Estimated by a model fitted to DFT

formula  functional  remark  interfacial work of separation [J/m²]
I4/mmm MoSi2(001) on I41/amd Zr9S2(001)  ML-predicted r²SCAN+rVV10  -  4.2
Fm-3m LaMg3(110) on Fm-3m lithium chloride (100)  ML-predicted r²SCAN+rVV10  this method failed a lab check: work of separation  0.3
P21/c Co2Al9(001) on P63/mmc Hf(10-11)  ML-predicted r²SCAN+rVV10  -  3.8
Cm InGa3N4(010) [wurtzite (11-20)] on I-42d zinc germanium arsenide (100)  ML-predicted r²SCAN+rVV10  -  1.5
P2_1/c lanthanum oxyorthosilicate (010) on Fm-3m rubidium sulfide (111)  ML-predicted r²SCAN+rVV10  -  0.7
I4/mmm TiGa3(001) on I-4 zinc gallium selenide (001)  ML-predicted r²SCAN+rVV10  this method failed a lab check: work of separation  2
P4_2/mnm tin dioxide (100) on P4_2/ncm gold(I) iodide (001)  ML-predicted r²SCAN+rVV10  -  0.3
P21/c Pt5Se4(001) on Pm-3m HoMg(110)  ML-predicted r²SCAN+rVV10  -  3
P4/mmm CoPt(100) on P42/m PdS(110)  ML-predicted r²SCAN+rVV10  this method failed a lab check: work of separation  2.2
P6_3/mcm Zr5Al3C(0001) on R-3m thallium bismuth sulfide (0001)  ML-predicted r²SCAN+rVV10  this method failed a lab check: work of separation  2
C2/m CuAl(11-2) on Imm2 copper germanium telluride (010)  ML-predicted r²SCAN+rVV10  -  1.2
ruthenium(0001) on TiSi-terminated pentatitanium trisilicide (0001) (Mn5Si3 type)  ML-predicted r²SCAN+rVV10  this method has passed no lab check, and failed one on pairs that react  5.3
Fm-3m silver(100) on P-3m1 zirconium ditelluride (0001)  ML-predicted r²SCAN+rVV10  -  0.9
Fd-3m YRh2(110) on P-421c Pd4Se(100)  ML-predicted r²SCAN+rVV10  -  3.9
P4/nmm NdSF(001) on Fm-3m NaCl(100)  ML-predicted r²SCAN+rVV10  -  0.6
cadmium(0001) on VSi-terminated trivanadium silicide (001) (A15 type)  ML-predicted r²SCAN+rVV10  this method has passed no lab check, and failed one on pairs that react  2.1
Pm-3m TiIr3(110) on Pnma Ca3SiO(001)  ML-predicted r²SCAN+rVV10  this method failed a lab check: work of separation  2.7
P4/mmm MnIr(101) on P-3m1 CaCd2Sb2(0001)  ML-predicted r²SCAN+rVV10  this method failed a lab check: work of separation  1.9
Pm-3m YPd3(111) on P63/mmc Hf(10-11)  ML-predicted r²SCAN+rVV10  -  3.7
P63/mmc Ru(10-11) on Pm-3m Ca3SnO(110)  ML-predicted r²SCAN+rVV10  this method failed a lab check: work of separation  2
P4_2/mnm ruthenium dioxide (110) on F-43m gallium nitride (100)  ML-predicted r²SCAN+rVV10  this method failed a lab check: work of separation  4.2